# Neural-network predictions for possibly hypothetical materials

Rb8Sn6Au6Se5S5 (P-62c), (0001) face by ML-r2SCAN+rVV10 -> ionization potential 3.71 eV
a-Al62N25H13 (at.%, 2.542 g/cm3) by ML-r2SCAN+rVV10 (remark: a learned potential made the glass) -> Young's modulus 168 GPa
alpha-chromium metal, Pd at infinite dilution by ML-r2SCAN -> heat of solution from its element 0.51 eV
a-ZnO–Bi2O3–SiO2–BaO (49.1 mol% ZnO, 17 mol% Bi2O3, 25.7 mol% SiO2, 8.2 mol% BaO) by ML-r2SCAN+rVV10 (remark: a learned potential made the glass) -> density 6.07 g/cm³
Fe(100) (Im-3m)/LuNbO4(110) (C2/c) interface by ML-r2SCAN+rVV10 with HSE06 band edges (remark: this method failed a lab check) -> electron barrier 1.20 eV
ScSb(100) (Fm-3m)/SrTiO3(100) (Pm-3m) interface, coincidence cell 3 by ML-r2SCAN+rVV10 with HSE06 band edges (remark: this method failed a lab check) -> electron barrier 0.15 eV
YPt3(100) (Pm-3m)/AgBr(100) (Fm-3m) interface by ML-r2SCAN+rVV10 with HSE06 band edges (remark: this method failed a lab check) -> electron barrier 0.69 eV
CsNdMgTe3 (Cmcm) by ML-r2SCAN (remark: without LO-TO splitting) -> highest zone-center phonon 272 cm-1
Ca2Cd2SeSBr4 (P-3m1) by ML-PBE0 -> static dielectric constant 8.8
La2Au5Zn3 (Ibam), pair of La_Zn and Zn_La antisite defects, charge: 0 by ML-r2SCAN -> energy to exchange two nearby atoms 1.75 eV
Y3Ni8Pd (R3m), (10-11) face by ML-PBEsol -> surface energy 1.90 J/m2
SrLa2P2O (Imm2) by ML-r2SCAN -> predicted band gap 0.75 eV